Surrogate-model predictions

ZrO2 (P21/c), Mn in interstitial configuration with charge 0, monoclinic; surrogate HSE06; migration energy: 2.56 eV
zinc-blende CdTe, Be_i [+2]; surrogate r2SCAN; migration barrier: 0.67 eV
TiO2 (I41/amd), Cr in interstitial configuration, q = +2, anatase; ML-predicted HSE06; kinetic barrier to long-range diffusion: 1.1 eV
ZnTe, P_i in the -1 charge state, zinc-blende; ML-predicted r2SCAN; migration barrier: 0.67 eV